{"compound": "BaGe/InGaAs2(001) stack", "method": "ML-DFT (r2SCAN)", "interface energy [J/m²]": -0.58}
{"compound": "TiNi2Ga/Ge(001) stack", "method": "ML-DFT (r2SCAN)", "interface energy [J/m²]": 0.73}
{"compound": "Ti5Si3/AlN(10-10) stack", "method": "ML-DFT (r2SCAN)", "interface energy [J/m²]": 2.23}
{"compound": "WNi4 on β-Ga2O3(001)", "method": "ML-DFT (r2SCAN)", "interface energy [J/m²]": 2.18}
{"compound": "TiAl2/GaP(001) stack", "method": "ML-DFT (r2SCAN)", "interface energy [J/m²]": 0.72}
{"compound": "Nb3Au2/In2AsP(001) stack", "method": "ML-DFT (r2SCAN)", "interface energy [J/m²]": 0.12}
{"compound": "VCoSi/CdTe(110) stack", "method": "ML-DFT (r2SCAN)", "interface energy [J/m²]": 1.83}
{"compound": "NbH2/CdSe(0001) stack", "method": "ML-DFT (r2SCAN)", "interface energy [J/m²]": 0.55}